| compound | symmetry | method | result |
|---|---|---|---|
| Nb₇YO₁₉ | P-6c2 | ML-DFT-HSE06 | high-frequency dielectric constant 5.16 |
| Mg₆Sr₄Sb₂Te₃Se₄ | Cc | ML-DFT-HSE06 | high-frequency dielectric constant 5.89 |
| GaPO₄ | P3₁21 | ML-DFT-r2SCAN | high-frequency dielectric constant ε_∞ (r2SCAN) 2.60 |
| MoCu₂O₆ | Pbcn | ML-r2SCANh | high-frequency dielectric constant 10.5 |
| Er₄Ba₃O₉ | R32 | ML-DFT-HSE06 | high-frequency dielectric constant 3.71 |
| Cs2Se2 | Pbam | ML-DFT-HSE06 | high-frequency dielectric constant 3.84 |
| CaSeO₃ | Pbca | ML-r2SCAN+U and HSE06 | high-frequency dielectric constant 3.10 |
| Sr4Al6O12Se | P1 | ML-DFT-r2SCAN | high-frequency dielectric constant 2.86 |
| NaNbO3 | R3c | ML-DFT-r2SCAN | high-frequency dielectric constant 4.76 |
| Li2ZrN2 | R-3 | ML-DFT-r2SCAN | high-frequency dielectric constant 6.68 |
| VSc₈Y₈Ba₂SbO₃₀ | P-42₁m | ML-DFT-HSE06 | high-frequency dielectric constant 4.09 |
| FeCuCa₂O₃S | P-1 | ML-DFT-HSE06 | high-frequency dielectric constant 4.96 |
| CrLaBa₂S₄O₁₂ | I4/mmm | ML-DFT-HSE06 | high-frequency dielectric constant 3.09 |
| Ba2OI2 | Ibam | ML-DFT-HSE06 | high-frequency dielectric constant 3.67 |
| InZnKCl₄ | P2₁/m | ML-r2SCAN and r2SCAN+rVV10 | high-frequency dielectric constant 3.19 |
| Al₂InHgAs₃Se | R3m | ML-DFT-r2SCAN | high-frequency dielectric constant ε_∞ (r2SCAN) 9.8 |
| Ni₃Ba₂F₁₀ | C2/m | ML-DFT-HSE06 | high-frequency dielectric constant 2.46 |
| RbSrSiO₃F | P-6m2 | ML-DFT-HSE06 | high-frequency dielectric constant 2.44 |
| Mg3CdSi3As6Se | R3 | ML-r2SCANh | high-frequency dielectric constant 8.01 |
| Na3Ta3Al6Ga3BN16 | Cmme | ML-DFT-r2SCAN | high-frequency dielectric constant ε_∞ (r2SCAN) 4.82 |
| Dy₂RaO₄ | Cmcm | ML-PBE0 | high-frequency dielectric constant 3.81 |
| Ag₂PoS₃ | Cc | ML-DFT-r2SCAN | high-frequency dielectric constant ε_∞ (r2SCAN) 10.2 |
| C₈H₁₅NO₆ | P23 | ML-DFT-HSE06 | high-frequency dielectric constant 2.32 |
| Cs₂Se₂O | Cc | ML-DFT-r2SCAN | high-frequency dielectric constant ε_∞ (r2SCAN) 3.65 |
| C₁₆H₁₇IN₂O₃ | P-1 | ML-r2SCAN and r2SCAN+rVV10 | high-frequency dielectric constant 3.06 |
| Mg2Ge3O8 | C2/m | ML-DFT-HSE06 | high-frequency dielectric constant 3.21 |
| AgTl₉Lu₁₃C₂O₃₃ | P-1 | ML-DFT-r2SCAN | high-frequency dielectric constant 5.63 |
| CuScSrK₈Sb₂Se₄ | I-4 | ML-DFT-r2SCAN | high-frequency dielectric constant ε_∞ (r2SCAN) 4.89 |
| ordered Sr₀.₇₅Ca₀.₂₅SnSe₂ | Pmn2₁ | ML-r2SCAN and r2SCAN+rVV10 | high-frequency dielectric constant 11.2 |
| BaGe₁₀O₂₅ | R3m | ML-DFT-HSE06 | high-frequency dielectric constant 3.08 |
| Pd₂BaF₆ | C2/m | ML-r2SCAN and HSE06 | high-frequency dielectric constant 2.65 |
| Ta₃ScYSb₃O₁₅ | C2/c | ML-DFT-HSE06 | high-frequency dielectric constant 4.58 |